crystal	functional	interfacial energy [J m-2]
VPd3/AlGaN2(0001)	ML-DFT (r2SCAN)	1.4
PtCoO2/GaP(110)	ML-DFT (r2SCAN)	-1.6
LaSe on AlN(10-10)	ML-DFT (r2SCAN)	1.8
Hf3Rh5/α-Ga2O3(0001)	ML-DFT (r2SCAN)	-0.5
Ni5Ga3/4H-SiC(000-1)	ML-DFT (r2SCAN)	1.4
ErH2/Si(100)	ML-DFT (r2SCAN)	0.5
EuSi2/β-Ga2O3(-201)	ML-DFT (r2SCAN)	-3.2
PtBi on β-Ga2O3(100)	ML-DFT (r2SCAN)	1.1